Machine-learning estimates, not calculations

cubic ZnS(100)/cubic Ar(111) interface by ML-predicted r²SCAN+rVV10 -> ideal work of separation 0.13 J m-2
rhombohedral Bi(0001)/rhombohedral InF3(01-12) interface by ML-predicted r²SCAN+rVV10 (remark: this method failed a lab check: work of separation) -> ideal work of separation 0.46 J m-2
trigonal La2O3(0001)/rhombohedral NaInSe2(10-11) interface by ML-predicted r²SCAN+rVV10 -> ideal work of separation 0.61 J m-2
Ccce AuSn4(010) on Pm-3m HfRu(110) by ML-predicted r²SCAN+rVV10 -> ideal work of separation 2.57 J m-2
orthorhombic PdSi(011)/cubic Ir(100) interface by ML-predicted r²SCAN+rVV10 -> ideal work of separation 4.48 J m-2
cubic NbN(100)/cubic CoGa(110) interface by ML-predicted r²SCAN+rVV10 -> ideal work of separation 2.32 J m-2
Fm-3m Co(100) on I-4 ZnGa2Se4(001) by ML-predicted r²SCAN+rVV10 (remark: this method failed a lab check: work of separation) -> ideal work of separation 2.08 J m-2
tetragonal WSi2(110)/hexagonal Co(10-10) interface by ML-predicted r²SCAN+rVV10 -> ideal work of separation 4.5 J m-2